Crystal & Theory & Remark & Barrier height Φ_Bn [eV] \\
\hline
cubic V(111) on orthorhombic Ca2Sn(100) & ML-r²SCAN+rVV10 with HSE06 band edges & this method failed a lab check & 0.08 \\